Estimates for ideal, clean interfaces

## zirconium silicon sulfide (001) deposited on Ba2ZnBi2(010)
ML-predicted r2SCAN+rVV10 results
remark: this method failed a lab check: work of separation
work of separation: 0.67 J/m²

## niobium arsenide (001) deposited on PtSn(10-10)
ML-predicted r2SCAN+rVV10 results
work of separation: 3.08 J/m²

## scandium monosilicide (010) deposited on RbLuS2(10-14)
ML-predicted r2SCAN+rVV10 results
remark: this method failed a lab check: work of separation
work of separation: 1.05 J/m²

## cubic strontium zirconate (100) deposited on lithium chloride (100)
ML-predicted r2SCAN+rVV10 results
work of separation: 0.69 J/m²

## tantalum disulfide (0001) deposited on ruthenium diboride (001)
ML-predicted r2SCAN+rVV10 results
work of separation: 2.02 J/m²

## zinc diphosphide (001) deposited on scandium niobate (110)
ML-predicted r2SCAN+rVV10 results
work of separation: 0.63 J/m²

## yttrium phosphide (100) deposited on nickel monoaluminide (111)
ML-predicted r2SCAN+rVV10 results
work of separation: 2.06 J/m²

## yttrium nitride (100) deposited on distrontium silicide (100)
ML-predicted r2SCAN+rVV10 results
work of separation: 0.65 J/m²